# ML estimates for materials that may not exist (not first-principles results)

| formula | space group | system | functional | remark | (+1/0) charge transition level above the VBM [eV] |
|---|---|---|---|---|---|
| SnGe7Se8 | R3m | Nb on Sn's site | ML-r2SCAN+rVV10 with HSE06 band edges | further charges may be stable | 0.25 |
| As$_2$Mg$_2$Sr | P$\bar{3}$m1 | V$_\text{As}$ | ML-DD-RSH-CAM | further charges may be stable | 2.08 |
| Ba$_4$N$_4$Zr | P$\bar{1}$ | O$_\text{N}$ | ML-HSE06 hybrid DFT | further charges may be stable | 1.72 |
| Mo$_4$O$_{19}$Y$_6$ | P$\bar{3}$ | Mo$_\text{i}$ | ML-r2SCAN with HSE06 band edges | further charges may be stable | 1.50 |
| Ga$_2$O$_3$ | C2/m | Pr$_\text{Ga}$ | ML-r2SCAN meta-GGA | further charges may be stable; 4f levels left out | 0.83 |
| O$_8$ScTe$_2$V | P2$_1$/c | Vac$_\text{O}$ | ML-r2SCAN with HSE06 band edges | further charges may be stable | 2.55 |
| O$_3$ScY | P6$_3$cm | Zr$_\text{Sc}$ | ML-HSE06 hybrid DFT | further charges may be stable | 4.20 |
| O$_8$Ra$_3$Si$_2$Sr | C2/c | V$_\text{Si}$ | ML-HSE06 hybrid DFT | further charges may be stable | 1.83 |
| CdS2 | C2/c | P on S's site | ML-r2SCAN+rVV10 with HSE06 band edges | further charges may be stable | 0.18 |
| La$_4$N$_2$Se$_3$ | C2/c | I$_\text{Se}$ | ML-HSE06 hybrid DFT | further charges may be stable | 2.39 |
| BiCuS$_3$Sr | Pnma | S$_\text{i}$ | ML-HSE06 hybrid DFT | further charges may be stable | 0.31 |
| orthorhombic Ca$_2$Ge | - | Pm$_\text{Ca}$ | ML-r2SCAN with HSE06 band edges | further charges may be stable; 4f levels left out | 0.71 |
| Ba3Mo2O9 | R-3c | Mo vacancy | ML-r2SCAN with HSE06 band edges | further charges may be stable | 1.67 |
| O$_{20}$Sn$_7$Ti$_3$ | Cmmm | N$_\text{O}$ | ML-r2SCAN with HSE06 band edges | further charges may be stable | 0.44 |
| Ge$_2$P$_2$Sr | P4$_2$mc | O$_\text{P}$ | ML-HSE06 hybrid DFT | further charges may be stable | 0.77 |
| Ca$_2$Sn | Pnma | H$_\text{i}$ | ML-r2SCAN with HSE06 band edges | further charges may be stable | 0.05 |
| InGaSb2 | I-42d | Sb on Ga's site | ML-r2SCAN+rVV10 with HSE06 band edges | further charges may be stable | 0.54 |
| Sr6SeS5 | C2/m | Cd on S's site | ML-HSE06 hybrid DFT | further charges may be stable | 2.39 |
| Al$_2$O$_3$ | R$\bar{3}$c | Cr$_\text{Al}$ | ML-HSE06 hybrid DFT | further charges may be stable | 1.41 |
| CdS | F$\bar{4}$3m | In$_\text{Cd}$ | ML-HSE06 hybrid DFT | further charges may be stable | 2.09 |
| BaMg$_2$P$_2$ | P$\bar{3}$m1 | Sm$_\text{Ba}$ | ML-r2SCAN+rVV10 with HSE06 band edges | further charges may be stable; 4f levels left out | 1.74 |
| BaIn$_2$Te$_4$ | P2$_1$/c | Br$_\text{Te}$ | ML-HSE06 hybrid DFT | further charges may be stable | 1.39 |
| Ba$_5$Ge$_3$O$_{15}$Zr$_2$ | P$\bar{3}$ | O$_\text{i}$ | ML-DD-RSH-CAM | further charges may be stable | 2.20 |
| spinel O$_4$Rh$_2$Zn | - | N$_\text{O}$ | ML-HSE06 hybrid DFT | further charges may be stable | 0.28 |